In place of calculations or measurements, all entries below give a machine-learned model's estimate of what the named method would yield. Some random noise has been added.

Our ML-predicted r²SCAN estimate of the work of separation (relaxed separated slabs minus the joined interface, per unit area, with the impurity on its preferred side) for Zn(0001) deposited over an amount of Cr equivalent to 0.62 ML on TiO2(110) (rutile structure) (remark: not checked against measurements) is 1.91 J/m².
ML-predicted r2SCAN+rVV10 puts the impurity-modified work of separation for AlF3(11-20) (rhombohedral trifluoride type) covered first with 0.14 ML of Mn and then with Ni(111) (remark: this method failed a lab check: a work of adhesion's change between two substrates) at 0.65 J/m².
In the case of Hf-terminated HfB2(0001) (aluminium diboride type) covered first with B at 1/2 monolayer coverage and then with CoAl(110) (remark: not checked against measurements), the relaxed separation energy per unit area from ML-predicted r²SCAN is 4.2 J/m².
The ML-predicted r2SCAN+rVV10 value of the relaxed adhesion energy (work per area to split the interface, minimized over which surface keeps the impurity) for Sn(100) bonded to MoO2(-101) (tugarinovite type) with 4.6e14 S atoms per square centimetre in between (remark: this method has passed no lab check, and failed one on pairs that react) is 0.8 J/m².
Estimated work of separation for Al3Sc(111)/CaF2(111) (fluorite type) with 9.0 atoms/nm² of B between film and substrate (remark: not checked against measurements) (ML-predicted r²SCAN): 0.3 J/m².
